# ML estimates for real and hypothetical materials

Cr₃PtP₄ (Pm) / ML-DFT-r2SCAN / d ln μ/d ln V of the magnetic moment μ: 2.4
NaMn3(HPO4)2(PO4) (C2/c) / ML-r2SCAN+U / d ln μ/d ln V of the magnetic moment μ: 0.0